1. Ba3Ge4Se (I4/mcm): ML-HSE06 predicted minimum direct band gap 1.17 eV
2. Ba6Na16Re3H15O34 (C2/c): ML-HSE06 predicted minimum direct band gap 3.53 eV
3. Pd4PtNi5 (P4/mmm): ML-r2SCAN RMS Fermi velocity 4.25 ×10⁵ m/s
4. I4/m Nb21S8(110) on Aea2 Si2CN4(100): ML-r2SCAN+rVV10 with HSE06 band edges (remark: this method failed a lab check) p-SBH 2.98 eV